Machine-learning estimates, not calculations

estimated HSE06 run on molybdenite (MoS2) (P63/mmc, #194), Cl in an interstitial position next to H in an interstitial position (remark: shallow levels aren't counted) finished: transition level ε(2+/0) measured from the VBM = 0.27 eV
surrogate HSE06 run on hexagonal La2O3 (P-3m1, #164), Al-on-La substitution next to a Zn-on-La substitution (remark: shallow levels aren't counted) finished: transition level ε(0/−) measured down from the CBM = 4.38 eV
ML-HSE06 run on rutile (TiO2), B-on-Ti substitution next to K in an interstitial position (remark: shallow levels aren't counted) finished: transition level ε(+/0) measured down from the CBM = 2.82 eV
ML-HSE06 run on rhombohedral LaAlO3 (R-3c), Sr on La's site next to Zn on Al's site finished: binding energy of the complex (positive if bound) for (Sr_{La}–Zn_{Al})⁰ from Sr_{La}⁻ + Zn_{Al}⁺ = 0.29 eV
estimated HSE06 run on beta-Ga2O3 (C2/m), In on Ga's site next to Li on Ga's site finished: binding energy of the complex (positive if bound) for (In_{Ga}–Li_{Ga})⁻ from In_{Ga}⁰ + Li_{Ga}⁻ = 0.06 eV
surrogate r2SCAN run on rhombohedral YOF, Si interstitial migration, q=0 finished: migration barrier = 1.35 eV
surrogate r2SCAN run on rutile GeO2, Br interstitial migration, q=+1 finished: migration barrier = 0.63 eV
ML-HSE06 run on HfO2 (Pca21), Al on Hf's site next to interstitial Be (remark: shallow levels aren't counted) finished: transition level ε(+/−) measured from the VBM = 4.72 eV